orthorhombic CdP$_{2}$(110) grown on TiSi$_{2}$(010) [Cmcm]; ML-r2SCAN+rVV10 (remark: this method failed a lab check); work per unit area to separate the interface into two free surfaces 1.7 J/m^2
Fm-3m ThN(100) on P63/mmc Nb4AlC3(0001); ML-r2SCAN+rVV10 (remark: this method failed a lab check); work per unit area to separate the interface into two free surfaces 2.6 J/m^2
R-3 CrI3(0001) on P63/mmc Cr2AlC(10-10); ML-r2SCAN+rVV10 (remark: this method failed a lab check); work per unit area to separate the interface into two free surfaces 0.6 J/m^2
Pm-3m ScPt3(100) on Pm-3m BaSnO3(100); ML-r2SCAN+rVV10 (remark: this method failed a lab check); work per unit area to separate the interface into two free surfaces 2.9 J/m^2
orthorhombic Ba$_{2}$ZnSb$_{2}$(010) grown on SiO$_{2}$(101) [P4$_{1}$2$_{1}$2]; ML-r2SCAN+rVV10 (remark: this method failed a lab check); work per unit area to separate the interface into two free surfaces 1.7 J/m^2
hexagonal SrAg$_{5}$(10-10) grown on cubic C(110); ML-r2SCAN+rVV10 (remark: this method failed a lab check); work per unit area to separate the interface into two free surfaces 2.2 J/m^2
rhombohedral NiTiO$_{3}$(0001) grown on cubic InP(111)A, lattice match 2; ML-r2SCAN+rVV10 (remark: this method failed a lab check); work per unit area to separate the interface into two free surfaces 1.3 J/m^2
body-centered cubic Na(100) grown on orthorhombic Ag$_{2}$SO$_{4}$(111); ML-r2SCAN+rVV10 (remark: this method failed a lab check); work per unit area to separate the interface into two free surfaces 1.4 J/m^2
Fm-3m Co2MnSn(111) on R-3m Ti5Al2C3(0001); ML-r2SCAN+rVV10 (remark: this method failed a lab check); work per unit area to separate the interface into two free surfaces 4.6 J/m^2
I41/amd TiO2(101) on R-3m Sb2Te2Se(0001); ML-r2SCAN+rVV10 (remark: this method failed a lab check); work per unit area to separate the interface into two free surfaces 0.3 J/m^2
cubic ZrN(100) grown on cubic KBr(100); ML-r2SCAN+rVV10 (remark: this method failed a lab check); work per unit area to separate the interface into two free surfaces 0.4 J/m^2
rhombohedral Al$_{2}$O$_{3}$(01-12) grown on α-SrTa$_{2}$O$_{6}$(100); ML-r2SCAN+rVV10 (remark: this method failed a lab check); work per unit area to separate the interface into two free surfaces 1.6 J/m^2
orthorhombic Hf$_{3}$AlN(001) grown on rhombohedral Ba$_{2}$NF(10-14); ML-r2SCAN+rVV10 (remark: this method failed a lab check); work per unit area to separate the interface into two free surfaces 1.8 J/m^2
orthorhombic Fe$_{3}$C(010) grown on orthorhombic MgSiN$_{2}$(100); ML-r2SCAN+rVV10 (remark: this method failed a lab check); work per unit area to separate the interface into two free surfaces 2.9 J/m^2
Pnma NiGe(001) on Cmcm Al2TiO5(010); ML-r2SCAN+rVV10 (remark: this method failed a lab check); work per unit area to separate the interface into two free surfaces 0.8 J/m^2
Fd-3m Si(100) on F-43m GaAs(110); ML-r2SCAN+rVV10 (remark: this method failed a lab check); work per unit area to separate the interface into two free surfaces 1.6 J/m^2
monoclinic NbSb$_{2}$(20-1) grown on tetragonal VNi$_{3}$(001); ML-r2SCAN+rVV10 (remark: this method failed a lab check); work per unit area to separate the interface into two free surfaces 3.1 J/m^2
cubic perovskite KMgH$_{3}$(110) grown on orthorhombic MgSiN$_{2}$(010); ML-r2SCAN+rVV10 (remark: this method failed a lab check); work per unit area to separate the interface into two free surfaces 1.5 J/m^2
C2/m Sr2Ru3O10(10-1) on F-43m AlAs(100); ML-r2SCAN+rVV10 (remark: this method failed a lab check); work per unit area to separate the interface into two free surfaces 3.2 J/m^2
P-31m CaSb2O6(11-20) on I-42m Cu2ZnGeS4(001); ML-r2SCAN+rVV10 (remark: this method failed a lab check); work per unit area to separate the interface into two free surfaces 0.7 J/m^2
cubic ScSe(100) grown on orthorhombic BaAg$_{2}$(011), lattice match 2; ML-r2SCAN+rVV10 (remark: this method failed a lab check); work per unit area to separate the interface into two free surfaces 0.7 J/m^2
tetragonal YSi$_{2}$(103) grown on cubic Si(100); ML-r2SCAN+rVV10 (remark: this method failed a lab check); work per unit area to separate the interface into two free surfaces 1.8 J/m^2
Pnma BiCuS2(100) on P4/nmm BiOCl(001), fit 2; ML-r2SCAN+rVV10 (remark: this method failed a lab check); work per unit area to separate the interface into two free surfaces 0.3 J/m^2
I4/mmm SnF4(001) on Cmcm Ca3VN3(100); ML-r2SCAN+rVV10 (remark: this method failed a lab check); work per unit area to separate the interface into two free surfaces 1.9 J/m^2
tetragonal Zr$_{5}$Te$_{4}$(110) grown on rhombohedral AgInO$_{2}$(01-12); ML-r2SCAN+rVV10 (remark: this method failed a lab check); work per unit area to separate the interface into two free surfaces 1.4 J/m^2
B1 MgO(100) grown on tetragonal Cu$_{2}$ZnSnSe$_{4}$(001), lattice match 2; ML-r2SCAN+rVV10 (remark: this method failed a lab check); work per unit area to separate the interface into two free surfaces 0.7 J/m^2
delafossite PtCoO$_{2}$(01-12) grown on cubic Mg$_{2}$Si(110); ML-r2SCAN+rVV10 (remark: this method failed a lab check); work per unit area to separate the interface into two free surfaces 2.1 J/m^2
hexagonal Ta$_{2}$AlC(0001) grown on hexagonal MgO(11-20); ML-r2SCAN+rVV10 (remark: this method failed a lab check); work per unit area to separate the interface into two free surfaces 1.9 J/m^2
Fd-3m C(100) on P-4m2 AlGaAs2(100) [zincblende (110)]; ML-r2SCAN+rVV10 (remark: this method failed a lab check); work per unit area to separate the interface into two free surfaces 3.1 J/m^2
fcc Cu(110) grown on ZnP(001) [Pbca]; ML-r2SCAN+rVV10 (remark: this method failed a lab check); work per unit area to separate the interface into two free surfaces 2.0 J/m^2
P-4m2 InGaAs2(100) [zincblende (110)] on P213 ZrOS(110); ML-r2SCAN+rVV10 (remark: this method failed a lab check); work per unit area to separate the interface into two free surfaces 0.9 J/m^2
tetragonal ZrS(001) grown on orthorhombic TiGe$_{2}$(010); ML-r2SCAN+rVV10 (remark: this method failed a lab check); work per unit area to separate the interface into two free surfaces 1.0 J/m^2